Estimates for ideal, clean interfaces

1. AuI (001) covered by AuSn4 (010): ML-r²SCAN+rVV10 (remark: this method failed a lab check: work of separation) work per unit area to separate the interface into two free surfaces 0.23 J/m^2
2. Pd2Ge (10-10) covered by hexagonal C (0001): ML-r²SCAN+rVV10 work per unit area to separate the interface into two free surfaces 0.58 J/m^2
3. SiC2N4 (110) covered by Pd3S (001): ML-r²SCAN+rVV10 (remark: this method failed a lab check: work of separation) work per unit area to separate the interface into two free surfaces 0.33 J/m^2
4. P42/mnm IrO2(100) on P63/m PrBr3(10-10): ML-r²SCAN+rVV10 (remark: this method failed a lab check: work of separation) work per unit area to separate the interface into two free surfaces 1.06 J/m^2